formula; space group; case; functional; remark; result
hexagonal Hf (10-10) contact to tetragonal HgF2 (101); -; -; ML-r2SCAN+rVV10 with HSE06 band edges; this method failed a lab check; electron Schottky barrier -0.22 eV
CaIn2O4; Pnma; (010) surface; an ML model of the study of adsorption in HSE06 (starting from r2SCAN's structures); -; HSE06-calculated fluorine adsorption energy ΔE_F 0.38 eV